Estimated by a model fitted to DFT

hexagonal La2O3 (P-3m1), Hf on La's site next to Ta on La's site by ML-estimated HSE06 (remark: shallow levels aren't counted) => E_c − ε(0/−) 0.52 eV
wurtzite zinc oxide (P6_3mc, No. 186), (Br_O–Fe_Zn) defect complex by estimated HSE06 => binding energy E_b for Br_O⁺ + Fe_Zn⁺ ⇌ (Br_O-Fe_Zn)²⁺ (isolated defects minus complex) -0.56 eV
θ-alumina (C2/m, No. 12), (F_O–In_Al) defect complex by ML-predicted HSE06 (remark: shallow levels aren't counted) => ε(+/−) − E_v 5.37 eV
bixbyite indium oxide, (As_In–Si_O) defect complex by ML-estimated HSE06 => binding energy E_b for As_In²⁺ + Si_O⁰ ⇌ (As_In-Si_O)²⁺ (isolated defects minus complex) 2.12 eV
monoclinic HZO (HfZrO4) (Pc, No. 7), (V_Zr–V_Zr) defect complex, an ordered alloy by estimated HSE06 (remark: shallow levels aren't counted) => ε(0/−) − E_v 1.54 eV
rock salt titanium carbide, diffusion of the S_C-V_C complex by surrogate r²SCAN => migration barrier 4.23 eV
wurtzite gallium nitride (P6_3mc, No. 186), (Mn_Ga–Si_N) defect complex by ML-HSE06 (remark: shallow levels aren't counted) => E_c − ε(5+/4+) 3.16 eV
rutile tin dioxide (P4_2/mnm, No. 136), (P_O–H_i) defect complex by ML-HSE06 => binding energy E_b for E_F = E_v + E_g/2 (isolated defects minus complex) -0.12 eV
4H-silicon carbide (P6_3mc, No. 186), (Sn_Si–H_i) defect complex by ML-HSE06 => binding energy E_b for Sn_Si⁰ + H_i⁺ ⇌ (Sn_Si-H_i)⁺ (isolated defects minus complex) 0.21 eV
cubic yttrium oxide, (Ga_Y–In_Y) defect complex by surrogate HSE06 => binding energy E_b for neutral pair from neutral constituents (isolated defects minus complex) 0.2 eV
zinc blende ZnS (F-43m, No. 216), (Cu_Zn–Hf_Zn) defect complex by ML-HSE06 => binding energy E_b for E_F = E_v + E_g/2 (isolated defects minus complex) 0.95 eV
monoclinic gallium oxide, (P_O–Zr_Ga) defect complex by ML-predicted HSE06 (remark: shallow levels aren't counted) => ε(2+/0) − E_v 2.23 eV
fcc platinum, diffusion of the Te_Pt-V_Pt complex by ML-r²SCAN => migration barrier 1.36 eV
α-quartz germanium dioxide, (F_i–Fe_i) defect complex by estimated HSE06 => binding energy E_b for F_i⁰ + Fe_i²⁺ ⇌ (F_i-Fe_i)²⁺ (isolated defects minus complex) 0.58 eV
orthorhombic hafnium oxide (HfO2) (Pca2_1, No. 29), (Mg_Hf–Mn_Hf) defect complex by estimated HSE06 => binding energy E_b for neutral pair from neutral constituents (isolated defects minus complex) 0.79 eV
rhombohedral lanthanum aluminate (R-3c, No. 167), (Ca_La–Hf_Al) defect complex by surrogate HSE06 => binding energy E_b for Ca_La⁰ + Hf_Al⁺ ⇌ (Ca_La-Hf_Al)⁺ (isolated defects minus complex) 0.15 eV
zircon-type hafnium silicate, diffusion of the As_O-V_O complex, q = +1 by surrogate HSE06 => migration barrier 2.89 eV
CuAu-I ordered InGaAs2 (P-4m2), F on As's site next to interstitial K, an ordered alloy by ML-HSE06 (remark: shallow levels aren't counted) => E_c − ε(3+/+) 0.51 eV
tungstenite (tungsten disulfide) (P6_3/mmc, No. 194), (Mo_W–Mo_W) defect complex by ML-predicted HSE06 => binding energy E_b for Mo_W⁰ + Mo_W⁰ ⇌ (Mo_W-Mo_W)⁰ (isolated defects minus complex) -0.17 eV
TaN (P-6m2), Al migration by the vacancy mechanism, WC-type, on N's site, paired with a vacancy of N by estimated r²SCAN => migration barrier 5.01 eV
beta-Si3N4 (P63/m), As on N's site next to Si on N's site by ML-estimated HSE06 => binding energy E_b for As_N⁰ + Si_N⁺ ⇌ (As_N-Si_N)⁺ (isolated defects minus complex) 0.97 eV
monoclinic IGZO (InGaZnO4) (P2/m, No. 10), (F_O–P_O) defect complex, an ordered alloy by ML-estimated HSE06 (remark: shallow levels aren't counted) => ε(2+/+) − E_v 1.64 eV
diamond-cubic germanium (Fd-3m, No. 227), (P_Ge–C_i) defect complex by ML-estimated HSE06 (remark: shallow levels aren't counted) => ε(+/0) − E_v 0.35 eV
monoclinic ZrO2 (P21/c), K on Zr's site next to interstitial H by ML-HSE06 => binding energy E_b for neutral pair from neutral constituents (isolated defects minus complex) 4.69 eV